Estimates, from a fitted model

# ML-estimated Debye characteristic temperature [kelvins]; ML-estimated highest phonon frequency [wavenumbers]
CoLaSn2 | 260 215
LaOs2P2 | 320 407
GdMgAl7Fe2 | 450 402
YbNi | 200 177
BiP12Ru4 | 510 506
Hf0.63Te0.37 | 210 175
AlAuY | 280 282
Cu2Ge | 320 243